Estimated by a model fitted to DFT

- tetragonal KInTe₂(100) on top of rhombohedral Sb₂Te₂Se(0001): ML-estimated r2SCAN+rVV10 ideal work of separation 0.2 J/m2
- tetragonal La₂Pd₂O₅(110) on top of hexagonal WS₂(0001): ML-estimated r2SCAN+rVV10 ideal work of separation 0.6 J/m2